Estimates for ideal, clean interfaces

hexagonal tungsten carbide (10-10) grown on rhombohedral bismuth triiodide (01-12) by estimated r2SCAN+rVV10 (remark: this method failed a lab check: work of separation) → interfacial work of separation 0.52 J/m^2